Estimates, from a fitted model

For each compound: ML-estimated heat conductivity [W/(m K)]; ML-estimated atomic volume [Å³/atom]; ML-estimated Debye temperature [K]
Mg2Si0.9Ge0.1 | 4.7 21.4 565
Sr(HCu)2 | 39 13.95 326
Ca0.93Mg0.07TiO3 (R-3c) | 4.2 11.13 634
Y5Lu3O12 | 7.9 14.63 434
KYCdSe3 | 1.3 28.4 195
Al0.27In0.73As | 6.9 26.3 270
Ag0.95Na0.05Cl (Fm-3m, cubic) | 0.56 21.8 156
ScIrBa | 7.5 27.6 160